Machine-learning estimates, not calculations

Calculations on the N_C-Be_i complex in 3C-SiC in F-43m with ML-HSE06 (remark: shallow levels aren't counted) yield a +3/+1 level, VBM-referenced of 1.34 eV.
Calculations on a complex of the Li interstitial and the Si-on-Hf substitution at nearest-neighbour separation in monoclinic HfO2 with ML-HSE06 (remark: shallow levels aren't counted) yield a ε(+1/0) above the valence band maximum of 4.52 eV.